* hexagonal Pt2Si3(0001)/orthorhombic LaOS(111) stack: ML-r2SCAN+rVV10 with HSE06 band edges (remark: this method failed a lab check) φBn 1.53 eV
* delafossite PtCoO2(01-12)/tetragonal MgF2(110) stack: ML-r2SCAN+rVV10 with HSE06 band edges (remark: this method failed a lab check) φBn 3.57 eV
* hexagonal Mg(0001)/orthorhombic InBr(111) stack, lattice match 4: ML-r2SCAN+rVV10 with HSE06 band edges (remark: this method failed a lab check) φBn 0.59 eV
* Pm-3m AuZn(110) on Cmc21 Ge2ON2(110): ML-r2SCAN+rVV10 with HSE06 band edges (remark: this method failed a lab check) φBn 1.84 eV
* bcc Nb(110)/orthorhombic Ca2Si(011) stack: ML-r2SCAN+rVV10 with HSE06 band edges (remark: this method failed a lab check) φBn 0.28 eV
* cubic MgPd(110)/cubic SiC2N4(110) stack: ML-r2SCAN+rVV10 with HSE06 band edges (remark: this method failed a lab check) φBn 2.69 eV
* P63/mmc Be(0001) on I4/mmm Rb2HgO2(110): ML-r2SCAN+rVV10 with HSE06 band edges (remark: this method failed a lab check) φBn 1.02 eV
* orthorhombic NiGe(011)/X1-La2SiO5(100) stack: ML-r2SCAN+rVV10 with HSE06 band edges (remark: this method failed a lab check) φBn 2.50 eV
* trigonal PtSe2(0001)/monoclinic PbTi3O7(001) stack: ML-r2SCAN+rVV10 with HSE06 band edges (remark: this method failed a lab check) φBn 1.44 eV
* Fm-3m Rh(111) on P4/nmm Bi2OS2(001): ML-r2SCAN+rVV10 with HSE06 band edges (remark: this method failed a lab check) φBn -0.25 eV
* C49 ZrSi2(010)/hexagonal CdSe(11-20) stack: ML-r2SCAN+rVV10 with HSE06 band edges (remark: this method failed a lab check) φBn -0.16 eV
* tetragonal MoSi2(110)/cubic C(100) stack: ML-r2SCAN+rVV10 with HSE06 band edges (remark: this method failed a lab check) φBn 4.35 eV